Machine-learning estimates, not calculations

We ran ML-predicted r2SCAN+rVV10 on the MAX-phase Ti$_2$GaN(0001)/cubic CeO$_2$(111) interface (remark: this method failed a lab check: work of separation) and found that its work per unit area to separate the interface into two free surfaces is 3.76 J m-2.
We ran ML-predicted r2SCAN+rVV10 on the B2 NdZn(100)/tetragonal Zr$_3$GeO$_8$(001) interface (remark: this method failed a lab check: work of separation) and found that its work per unit area to separate the interface into two free surfaces is 2.87 J m-2.
We ran ML-predicted r2SCAN+rVV10 on the hexagonal NbSi$_2$(10-10)/orthorhombic Sr$_2$Ta$_2$O$_7$(010) interface (remark: this method failed a lab check: work of separation) and found that its work per unit area to separate the interface into two free surfaces is 1.08 J m-2.
We ran ML-predicted r2SCAN+rVV10 on P-421c Pd4S(100) on R3m BaTiO3(11-20) (remark: this method failed a lab check: work of separation) and found that its work per unit area to separate the interface into two free surfaces is 1.21 J m-2.
We ran ML-predicted r2SCAN+rVV10 on the cubic LaPd$_3$(111)/hexagonal C(0001) interface and found that its work per unit area to separate the interface into two free surfaces is 0.66 J m-2.
When Bi(0001) on V-ended SrVO3(001) (cubic perovskite structure) is calculated with ML-predicted r2SCAN+rVV10 (remark: this method has passed no lab check, and failed one on pairs that react), the reversible work per unit area to separate the interface into two free surfaces is 0.57 J m-2.
When the cubic KBr(110)/cubic OsSi(110) interface is calculated with ML-predicted r2SCAN+rVV10, the work per unit area to separate the interface into two free surfaces is 0.7 J m-2.
When Pm-3m Ti3AlN(111) on Pm-3m TiRu(111) is calculated with ML-predicted r2SCAN+rVV10, the work per unit area to separate the interface into two free surfaces is 4.83 J m-2.